This document contains no calculations or measurements, only machine-learned estimates of what each named method would give. Some random noise has been added.

With the estimated r2SCAN functional, the interfacial work of separation for Bi(0001) deposited over 7.2e14 O atoms per square centimetre on B-ended aluminium diboride-type HfB2(0001) (remark: not checked against measurements) works out to about 0.6 J/m².
For reference, the estimated r2SCAN relaxed work of separation (impurity left on the energetically preferred surface) for the CuAu(101)/Si-ended La2SiO5(010) (X1 oxyorthosilicate structure) interface with 8.1e14 O atoms per square centimetre (remark: not checked against measurements) is 0.8 J/m2.
Here the separation energy per unit area (after relaxation, impurity kept on the side that minimizes the energy) for Ag(001) in contact with polar orthorhombic hafnia-type HfO2(210) across an interface containing 4.4 atoms/nm² of C (remark: not checked against measurements) is given by estimated r2SCAN as about 0.49 J/m2.
Estimated r2SCAN+rVV10 predicts the relaxed work of adhesion for a film of Ce(001) on C40-type TaSi2(10-11) with 11.7 Al atoms per square nanometre at the interface (remark: this method has passed no lab check, and failed one on pairs that react) to be 2.8 J/m².
